compound, space group, system, functional, remark, result
orthorhombic F2NaNbO2, No. 40, (010) face, ML-r²SCAN, -, ionization potential 6.67 eV
interface between AgMg (110) and WO3 (−101), -, -, ML-r2SCAN+rVV10 with HSE06 band edges, -, Φ_Bn -0.04 eV
orthorhombic LuO12SbW4, No. 20, -, ML-PBEsol+U, without LO-TO splitting, highest optical phonon frequency at Γ 877 cm⁻¹
interface between Nb (110) and LiYF4 (101), -, -, ML-r2SCAN+rVV10 with HSE06 band edges, -, Φ_Bn 3.39 eV